Task: estimate the ML-r2SCAN+rVV10 with HSE06 band edges result for AlGaN<sub>2</sub>(100) [Pmc2<sub>1</sub>] [wurtzite (11-20)] covered by NdS(100) [Fm-3m] (remark: this method failed a lab check; 4f levels left out).
Answer: electron barrier height 1.52 eV

Task: estimate the ML-r²SCAN result for one nickel and one hafnium atom with their lattice sites swapped in NiHf<sub>3</sub> (Pm-3n, No. 223) (charge: 0).
Answer: site-exchange energy for two neighboring atoms 1.54 eV

Q: What does ML-r²SCAN give for Ga<sub>8</sub>RhSc<sub>2</sub> (I422, No. 97)?
A: The estimated bandgap is 0.00 eV.

Task: estimate the ML-r2SCAN+U result for a (01-13) slab of BZT (barium zinc tantalate) (from the bulk band edges).
Answer: ionization energy 6.15 eV

Q: What does ML-r2SCAN+rVV10 with HSE06 band edges give for Pnma LaLuO3(001) on I-42d AgAlTe2(101)?
A: The VBM of the film relative to the substrate is -2.08 eV.

Q: What does ML-r²SCAN give for NbGa<sub>20</sub>La<sub>11</sub>O<sub>48</sub> (F222, No. 22)?
A: The bulk modulus B is 162 GPa.

Q: What does ML-r²SCAN give for Be in the Pt matrix (T = 750 K)?
A: The free energy change per solute atom on segregation from the bulk to grain boundaries is -0.37 eV.

Task: estimate the ML-r²SCAN result for Pu as a dilute alloying solute in face-centered cubic elemental silver.
Answer: enthalpy of dissolution of the solute from its elemental form 0.43 eV

Q: What does ML-r2SCAN+rVV10 give for Hf<sub>2</sub>CS<sub>2</sub> (1T polytype, 2 layers) (remark: this method failed a lab check)?
A: The work of separation W<sub>sep</sub> is 0.332 J/m^2.

Q: What does ML-r2SCAN+rVV10 give for CuAu(101) on TiSi2(111) (C54 structure) (remark: this method failed a lab check)?
A: The W<sub>sep</sub> is 2.35 J/m^2.

Task: estimate the ML-r2SCAN with hybrid band edges result for the Al<sub>0.8</sub>Si<sub>0.2</sub>O<sub>1.37</sub>N<sub>0.15</sub>–Ga<sub>2</sub>AsSb interface (remark: a learned potential made the glass; this method failed a lab check).
Answer: conduction-band offset ΔE<sub>c</sub> (insulator relative to the semiconductor) 2.83 eV

Task: estimate the ML-r2SCAN+rVV10 result for PbRbSbCl<sub>6</sub> (P312, No. 149).
Answer: estimated bandgap 3.48 eV

Q: What does ML-r2SCAN+U give for SrVCo2PO8 (P2)?
A: The estimated bandgap is 2.34 eV.

Q: What does ML-r2SCAN+rVV10 with HSE06 band edges give for ML SnSe supported on Sn(100) (remark: this method failed a lab check)?
A: The electron barrier height is 0.72 eV.

Task: estimate the ML-r²SCAN result for Mg<sub>2</sub>Ge<sub>2</sub>SbP<sub>3</sub> (C2, No. 5).
Answer: isotopically pure average lattice thermal conductivity at 300 K (r2SCAN, BTE) 12.4 W/m-K

Task: estimate the ML-r2SCANh result for Ti<sub>4</sub>ZnCa<sub>3</sub>O<sub>12</sub> (P4<sub>2</sub>2<sub>1</sub>2, No. 94) (remark: without LO-TO splitting).
Answer: highest optical phonon frequency at Γ 832 cm⁻¹

Task: estimate the ML-r²SCAN result for Ti<sub>2</sub>SiC (R3m, No. 160).
Answer: unscreened plasma frequency 4.64 eV

Task: estimate the ML-HSEsol result for TaAg<sub>3</sub>Po<sub>4</sub> (P-43m, No. 215) (remark: without LO-TO splitting).
Answer: highest optical phonon frequency at Γ 187 cm⁻¹

Q: What does ML-r²SCAN give for LaCa<sub>5</sub>Ge<sub>3</sub> (P6/mmm, No. 191)?
A: The bulk modulus B is 41.0 GPa.

Q: What does ML-r2SCAN+D3 give for amorphous Ga–Ge–Sb–S (12 at.% Ga, 10 at.% Ge, 19 at.% Sb and 59 at.% S) (remark: a learned potential made the glass)?
A: The formation energy E<sub>f</sub> is -0.36 eV/atom.

Task: estimate the ML-r2SCAN+rVV10 result for a film of Bi(0001) on N-ended ε-Fe2N-type Ta<sub>2</sub>N(11−21) (remark: this method failed a lab check).
Answer: W<sub>sep</sub> 0.67 J/m^2

Q: What does ML-r2SCAN+rVV10 give for AgCr<sub>8</sub>Gd<sub>2</sub>LiTe<sub>16</sub> (Pmn2<sub>1</sub>, No. 31)?
A: The G-modulus is 22.6 GPa.

Task: estimate the ML-r2SCAN+rVV10 result for V<sub>2</sub>MnCs<sub>4</sub>S<sub>8</sub> (0 1 0) (P-1, No. 2) (from the bulk band edges).
Answer: ionization energy 4.03 eV

Task: estimate the ML-r2SCAN+rVV10 result for Pt<sub>3</sub>Tb<sub>2</sub>Ge<sub>5</sub> (1 0 0) (Cmc2<sub>1</sub>, No. 36).
Answer: specific surface energy 1.30 J/m^2

Task: estimate the ML-r2SCAN+rVV10 result for GaY<sub>3</sub>S<sub>6</sub> (Cmc2<sub>1</sub>, No. 36).
Answer: isotopically pure average lattice thermal conductivity at 300 K (r2SCAN, BTE) 3.7 W/m-K

Q: What does ML-r²SCAN give for amorphous Zr74N26 (remark: a learned potential made the glass)?
A: The ΔE<sub>f</sub> is -0.81 eV/atom.

Task: estimate the ML-r²SCAN result for LaLi<sub>3</sub>As<sub>2</sub> (0001) (P-3m1, No. 164).
Answer: ionization energy 3.36 eV

Task: estimate the ML-r²SCAN result for Sb in the Co matrix (T = 600 K).
Answer: free energy change per solute atom on segregation from the bulk to grain boundaries -0.68 eV

Task: estimate the ML model of the study of adsorption in HSE06+D4 (starting from r2SCAN's structures) result for Mo<sub>4</sub>SiB<sub>2</sub> (0 6 1) (Cmmm, No. 65).
Answer: energy of adsorption of COOH from the D4-corrected HSE06 hybrid functional -1.97 eV

Q: What does ML-r2SCAN+rVV10 give for AuTeP<sub>4</sub> (C2/m, No. 12)?
A: The unscreened plasma frequency is 3.81 eV.

Task: estimate the ML-r²SCAN result for amorphous Ge–Si–Te–Se (6 at.% Ge, 22 at.% Si, 39 at.% Te and 33 at.% Se) (remark: a learned potential made the glass).
Answer: static k value 10.0

Task: estimate the ML-r²SCAN result for CuGe<sub>2</sub>AuSe<sub>4</sub>S<sub>2</sub> (Pccm, No. 49).
Answer: r2SCAN high-frequency relative permittivity 8.4